Approximate values: calculated results with some random noise added.

In this work, the association energy for (V_Ge–V_O)′′ formed from V_Ge′′′′ + V_O^•• (> 0 is attractive) for a germanium–oxygen divacancy (V_Ge–V_O) in rutile germanium(IV) oxide (remark: v_Ge–v_O can rearrange into a lower defect; v_Ge(-4) may not be converged; v_Ge can rearrange into a lower defect) at the approximate r2SCAN meta-GGA level is 4.37 eV.
For a complex of Al at the Hf position and Ba at the Hf position (Al_Hf–Ba_Hf) in m-hafnium(IV) oxide (remark: the host may rearrange around Al_Hf–Ba_Hf(0); the host may rearrange around Al_Hf(+1); the host may rearrange around Ba_Hf(+1); a lower state of Ba_Hf(+1) may be missing), we find the approximate HSE06 hybrid DFT association energy for Fermi level at the host's own trapped hole's level (> 0 is attractive) to be 1.18 eV.
With the approximate PBE0 functional, the association energy for (C_O–C_O)^•••• formed from C_O^× + C_O^•••• (> 0 is attractive) for C on O's site next to C on O's site in β-Ga2O3 (C2/m) (remark: C_O–C_O(+4) may not be converged; the host may rearrange around C_O–C_O(+4)) works out to about 2.16 eV.
As for P on Ge's site next to Y on Ge's site in α-quartz GeO2 (P3121) (remark: the host may rearrange around P_Ge–Y_Ge(+2); Y_Ge can rearrange into a lower defect; the host may rearrange around Y_Ge(+1)), the association energy for (P_Ge–Y_Ge)^•• formed from P_Ge^• + Y_Ge^• (> 0 is attractive) with approximate PBE0 comes out at about 0.10 eV.
For a system consisting of a complex of F at the O position and La at the Zr position (F_O–La_Zr) in ordered Hf0.5Zr0.5O2 (Pc, modeled as an ordered alloy), the approximate r2SCAN meta-GGA association energy for (F_O–La_Zr)^• formed from F_O^• + La_Zr^× (> 0 is attractive) is about -0.1 eV.
Note that the approximate HSE06 hybrid DFT association energy for (C_O–Mg_Hf)^• formed from C_O^••• + Mg_Hf′′ (> 0 is attractive) for C on O's site next to Mg on Hf's site in HfO2 (Pca21) is about 2.4 eV.
This section concerns a complex of Sr at the Hf position and H in an interstitial position (Sr_Hf–H_i) in ordered Hf0.5Zr0.5O2 (Pc, modeled as an ordered alloy), whose association energy for (Sr_Hf–H_i)′ formed from Sr_Hf′′ + H_i^• (> 0 is attractive) in approximate r2SCAN meta-GGA is 0.92 eV.
The table lists the approximate HSE06 hybrid DFT association energy for (B_Al–V_Al)^••• formed from B_Al^• + V_Al^• + h⁺ (> 0 is attractive) for a complex of B at the Al position and the Al vacancy (B_Al–V_Al) in wurtzite aluminium nitride (remark: B_Al–v_Al(+3) can rearrange into a lower defect; the host may rearrange around B_Al–v_Al(+3); B_Al–v_Al can rearrange into a lower defect; v_Al can rearrange into a lower defect) as about 0.62 eV.
Going by approximate r2SCAN meta-GGA, the association energy for (F_N–In_Ga)^•• formed from F_N^•• + In_Ga^× (> 0 is attractive) for a complex of F at the N position and In at the Ga position (F_N–In_Ga) in wurtzite gallium mononitride (P6_3mc) should be about 0.2 eV.
Result for Al on Si's site next to P on Si's site in HfSiO4 (I41/amd) (remark: Al_Si–P_Si(-4) has rearranged away from the named sites; some electrons of Al_Si–P_Si(-4) may be the host's own; some electrons of P_Si(-3) may be the host's own), approximate PBE0 level, association energy for (Al_Si–P_Si)′′′′ formed from Al_Si′ + P_Si′′′ (> 0 is attractive): about -0.73 eV.
System: Si on B's site next to interstitial H in BN (F-43m); functional: approximate PBE0; association energy for (Si_B–H_i)^•• formed from Si_B^• + H_i^• (> 0 is attractive): about -0.76 eV.
Entry for a complex of F at the O position and H in an interstitial position (F_O–H_i) in C-type yttrium sesquioxide: approximate HSE06 hybrid DFT association energy for (F_O–H_i)^•• formed from F_O^• + H_i^• (> 0 is attractive) = about -0.2 eV.
In the case of a complex of F at the O position and In at the Sn position (F_O–In_Sn) in cassiterite (tin(IV) oxide), the association energy for Fermi level at the conduction band minimum (> 0 is attractive) from approximate HSE06 hybrid DFT is about 0.77 eV.
Note on C on O's site next to F on O's site in monoclinic ZrO2 (P21/c) (remark: C_O–F_O(+7) may not be converged; C_O(+6) may not be converged): association energy for (C_O–F_O)^••••••• formed from C_O^•••••• + F_O^• (> 0 is attractive) with approximate PBE0 is -0.30 eV.
Here the association energy for Fermi level at the conduction band minimum (> 0 is attractive) for a complex of As at a substitutional site and S at a substitutional site (As_Ge–S_Ge) in diamond-cubic germanium is given by approximate HSE06 hybrid DFT as 1.05 eV.
Method: approximate r2SCAN meta-GGA; property: association energy for (Sr_La–V_O)^× formed from Sr_La′ + V_O^• (> 0 is attractive); structure: a complex of Sr at the La position and the O vacancy (Sr_La–V_O) in rhombohedral perovskite lanthanum aluminium oxide; value: about 0.2 eV.
